a GaSb (110)/SrMg₂Sb₂ (0001) stack was studied in ML-r2SCAN+rVV10 with HSE06 band edges, where its Ev(GaSb) - Ev(SrMg₂Sb₂) equals 0.30 eV. P-3m1 SrMg2N2(10-11) on I-43m Li3NbO4(100) was studied in ML-r2SCAN+rVV10 with HSE06 band edges, where its Ev(SrMg₂N₂) - Ev(Li₃NbO₄) equals 2.97 eV. a Rb₂PtCl₆ (100)/ferroelectric orthorhombic HfO₂ (110) stack was studied in ML-r2SCAN+rVV10 with HSE06 band edges, where its Ev(Rb₂PtCl₆) - Ev(HfO₂) equals -0.31 eV. Within ML-r2SCAN+rVV10 with HSE06 band edges, Cmc21 Ge2ON2(110) on P63mc ZnS(0001)A [4H polytype] is found to have an Ev(Ge₂ON₂) - Ev(ZnS) of -1.03 eV. an AlSb (110)/SnNb₂O₆ (100) stack was studied in ML-r2SCAN+rVV10 with HSE06 band edges, where its Ev(AlSb) - Ev(SnNb₂O₆) equals 1.27 eV. a GeSe (001)/P₂O₅ (100) stack was studied in ML-r2SCAN+rVV10 with HSE06 band edges, where its Ev(GeSe) - Ev(P₂O₅) equals 5.89 eV. Within ML-r2SCAN+rVV10 with HSE06 band edges, a Ga₂Te₅ (121)/cubic LaAlO₃ (100) stack, lattice match 2 is found to have an Ev(Ga₂Te₅) - Ev(LaAlO₃) of 2.22 eV. C2/m MgMoO4(010) on Pnma BaCl2(001) was studied in ML-r2SCAN+rVV10 with HSE06 band edges, where its Ev(MgMoO₄) - Ev(BaCl₂) equals -0.46 eV. Ibam Ba2ZnAs2(010) on P21/c HfO2(10-1) was studied in ML-r2SCAN+rVV10 with HSE06 band edges, where its Ev(Ba₂ZnAs₂) - Ev(HfO₂) equals 3.51 eV. Within ML-r2SCAN+rVV10 with HSE06 band edges, a K₂Se₃ (010)/ZnTe (100) stack is found to have an Ev(K₂Se₃) - Ev(ZnTe) of -0.79 eV. Within ML-r2SCAN+rVV10 with HSE06 band edges, a MgTe (101̄0)/AlF₃ (011̄2) stack is found to have an Ev(MgTe) - Ev(AlF₃) of 6.28 eV. a LaOCl (001)/Cu₃TaSe₄ (100) stack was studied in ML-r2SCAN+rVV10 with HSE06 band edges, where its Ev(LaOCl) - Ev(Cu₃TaSe₄) equals -2.56 eV.